Approximate values from a learned model for real and hypothetical materials.

formula	symmetry	theory	result
La4Sn5Si2	No. 10	ML-r2SCAN	shear modulus 34 GPa
Hf solute in Cu at 700 K	-	ML-r2SCAN	free energy of segregation to grain boundaries -0.8 eV